Predictions of a model fitted to DFT (not first-principles results)

compound; space group; method; estimated band gap [eV]
O36WY17Zr6; P1; ML-hybrid DFT (HSE06); 1.27
Cs2NaNiF6; Fm-3m; ML-hybrid DFT (HSE06); 2.72
GaSnTe3; P-3m1; ML-HSE06+D3; 0.11
ScC2N3I2; R3m; ML-hybrid DFT (HSE06); 3.46
NiPRu; P4/nmm; ML-hybrid DFT (HSE06); 0.00
PSbSe6Y2; P63/mmc; ML-hybrid DFT (HSE06); 0.98
CoCu4F2O4Rh; Cm; ML-hybrid DFT (HSE06); 1.20
BCuS4Zn2; I-42m; ML-GW (G0W0 from r2SCAN); 3.13